Task: estimate the ML-r2SCAN meta-GGA result for BeCdSi2N4 in I-42m.
Answer: shear modulus μ 123 GPa

Task: estimate the ML-r2SCAN meta-GGA result for Ca2ErMg in P4mm.
Answer: plasma frequency ωp 2.7 eV

Q: What does ML-r2SCAN+D3 give for amorphous As5Ge6Si3Te86 (remark: a learned potential made the glass)?
A: The ΔE_form is 0.1 eV/atom.

Task: estimate the ML-r2SCAN+rVV10 result for amorphous C58H34O3Si5 (density 1.916 g/cm³) (remark: a learned potential made the glass).
Answer: per-atom formation energy 0.1 eV/atom

Q: What does ML-r2SCAN meta-GGA give for Fe5La4 in I4/mmm?
A: The shear modulus μ is 15 GPa.

Q: What does ML-r2SCAN+rVV10 give for Zn8Hg16Po7Te14Se3 in R-3m?
A: The predicted VBM–CBM gap is 0.1 eV.

Task: estimate the ML-r2SCAN meta-GGA result for AlNbO3 in C2/m.
Answer: high-frequency dielectric constant 6.1

Q: What does ML-r2SCAN+rVV10 with HSE06 band edges give for Ni(001) on LiCl(001) (rock salt structure)?
A: The Schottky barrier Φn is 3.6 eV.

Task: estimate the ML-r2SCAN meta-GGA result for CaMgSi2P4 (211) in I-4.
Answer: ionization potential 4.9 eV

Q: What does ML-HSE06 hybrid DFT give for Ca2Ta6Si in R-3m?
A: The predicted VBM–CBM gap is 0.0 eV.

Task: estimate the ML model of a dielectric-dependent hybrid with spin–orbit coupling result for PbTiO3/LaAl0.5Lu0.5O3 on PbTiO3(001) (remark: this method failed a lab check).
Answer: ΔEv (PbTiO3 relative to LaAl0.5Lu0.5O3) 0.9 eV

Task: estimate the ML-r2SCAN and r2SCAN+rVV10 result for Cs3K2La5Zn5Te15 in P1.
Answer: εs 13

Task: estimate the ML model of the study of a defect (r2SCAN+rVV10, against HSE06's band edges) result for interstitial H in Ga4Sb3As in P-43m (remark: further charges may be stable).
Answer: mid-gap defect formation energy in the most favourable chemical-potential limit 1.9 eV

Q: What does ML-r2SCAN+rVV10 give for R-3m MgB9N(0001) on Fm-3m CeO2(111) (remark: this method failed a lab check)?
A: The separation work is 2.2 J m-2.

Task: estimate the ML-r2SCAN and r2SCAN+rVV10 result for Nb2O5 in Pnma.
Answer: high-frequency dielectric constant 4.6

Task: estimate the ML-r2SCAN meta-GGA result for the Ru(Co) alloy at 800 K.
Answer: Gibbs free energy of grain boundary segregation -0.3 eV

Q: What does ML-r2SCAN+rVV10 give for the cubic TiN(100)/tetragonal Sn(101) interface (remark: this method failed a lab check)?
A: The separation work is 1.0 J m-2.

Q: What does ML-r2SCAN meta-GGA give for Sc2ZrZn in P4/mmm?
A: The plasma frequency ωp is 3.2 eV.

Task: estimate the ML model of a dielectric-dependent hybrid with spin–orbit coupling result for the junction between BaZrO3 and PbZr0.75Ti0.25O3, coherently strained to (001)-oriented BaTiO3 (remark: this method failed a lab check).
Answer: ΔEv (BaZrO3 relative to PbZr0.75Ti0.25O3) -1.2 eV

Task: estimate the ML-r2SCAN meta-GGA result for TiHg2AlI4 in I-42m (temperature: 300).
Answer: isotropic average of the lattice thermal conductivity tensor at 300 K without isotopic disorder (phonon Boltzmann equation, r2SCAN meta-GGA) 0.4 W/mK

Task: estimate the ML-r2SCAN meta-GGA result for VAg3Se2O2 in I212121.
Answer: predicted VBM–CBM gap 0.5 eV

Task: estimate the ML-r2SCAN+rVV10 result for the cubic PrH2(110)/hexagonal Sr(10-10) interface (remark: this method failed a lab check).
Answer: separation work 0.9 J m-2

Task: estimate the ML-r2SCAN+rVV10 result for Be(0001) deposited on C54-type TiSi2(010) (remark: this method failed a lab check).
Answer: ideal work of separation (W_sep) 2.7 J m-2

Q: What does ML-r2SCAN+rVV10 with HSE06 band edges give for a Cd-site vacancy in Ag2CdSiTeS3 in Cm (at the allowed chemical potentials that minimize its formation energy) (remark: further charges may be stable)?
A: The E_form (EF at midgap) is 0.4 eV.

Q: What does ML-r2SCAN+rVV10 with HSE06 band edges give for the trigonal AgScSe2(10-10)/tetragonal MgH2(110) heterointerface?
A: The ΔEv (AgScSe2 relative to MgH2) is 2.4 eV.

Task: estimate the ML-r2SCAN meta-GGA result for K3Pd8Si15 in Pm-3n.
Answer: shear modulus μ 45 GPa

Task: estimate the ML-r2SCAN+rVV10 result for amorphous HfLaZrSiOxNy (Hf:La:Zr:Si = 51:22:17:10, O:N = 57:43) (remark: a learned potential made the glass).
Answer: E-modulus 128 GPa

Task: estimate the ML-HSE06 with spin–orbit coupling result for the junction between GaAs and Al0.3125Ga0.6875As0.75Sb0.25, coherently strained to (001)-oriented In0.25Al0.75As (remark: this method failed a lab check).
Answer: ΔEv (GaAs relative to Al0.3125Ga0.6875As0.75Sb0.25) 0.0 eV

Q: What does ML-HSE06 hybrid DFT give for C6H6O5S in P21/c?
A: The high-frequency dielectric constant is 2.7.

Task: estimate the ML-r2SCAN+rVV10 result for the cubic BaSe(100)/tetragonal Mo2B(001) interface, fit 4 (remark: this method failed a lab check).
Answer: separation work 1.5 J m-2

Q: What does ML-r2SCAN meta-GGA give for amorphous SiMgScOxNy (Si:Mg:Sc = 52:26:22, O:N = 88:12) (remark: a learned potential made the glass)?
A: The ΔE_form is -2.8 eV/atom.

Q: What does an ML model of a dielectric-dependent hybrid with spin–orbit coupling give for β-Al0.75In0.25GaO3/β-Al1.25In0.5Ga0.25O3 on β-AlGaO3(001) (remark: this method failed a lab check)?
A: The ΔEc (β-Al1.25In0.5Ga0.25O3 relative to β-Al0.75In0.25GaO3) is -0.1 eV.